Calculated results with some random noise added

β-Si3N4 in P63/m, B on Si's site next to Si on N's site by approximate HSE06 (remark: B_Si–Si_N(0) can rearrange into a lower defect; B_Si–Si_N can rearrange into a lower defect) -> Eb (neutral defects, energy released on pairing) 4.66 eV
alpha-SnO in P4/nmm, In on Sn's site next to a vacancy of Sn by approximate HSE06 -> charge-state transition level (3-/1-) referenced to the VBM 0.87 eV
monoclinic HfO2, O-O pair (O_i–O_i) by approximate HSE06 -> Eb (O_i^{0} + O_i^{1+} ⇌ (O_i–O_i)^{1+}, energy released on pairing) 0.49 eV
InGaZnO4 in P2/m, Zn on Ga's site next to Zn on Ga's site, an ordered alloy by approximate HSE06 -> Eb (Zn_Ga^{0} + Zn_Ga^{0} ⇌ (Zn_Ga–Zn_Ga)^{0}, energy released on pairing) 0.61 eV
3C-SiC in F-43m, B on C's site next to B on C's site by approximate HSE06 -> Eb (B_C^{0} + B_C^{0} ⇌ (B_C–B_C)^{0}, energy released on pairing) 0.87 eV
diamond cubic Si in Fd-3m, no. 227, Sn-F pair (Sn_Si–F_i) by approximate HSE06 -> Eb (Sn_Si^{0} + F_i^{1-} ⇌ (Sn_Si–F_i)^{1-}, energy released on pairing) -0.01 eV
diamond-cubic Ge in Fd-3m, interstitial F next to interstitial O by approximate HSE06 -> Eb (Fermi energy at mid-gap, energy released on pairing) 0.41 eV
HfZrO4 in Pc, Sr on Hf's site next to Ta on Hf's site, an ordered alloy by approximate HSE06 -> Eb (neutral defects, energy released on pairing) 3.2 eV